Estimates from a network trained on simulations for known or invented materials (not calculations)

compound & space group & theory & remark & result \\
\hline
MgZnSn2As4 & I-4 & ML-r²SCAN+rVV10 & - & hole effective mass m$_h$* 0.42 m_0 \\
Si (100) with a RhIn overlayer, with Bi segregated at the interface & - & ML-r²SCAN with HSE06 band edges & this method failed a lab check & φ$_{Bn}$ 0.54 eV \\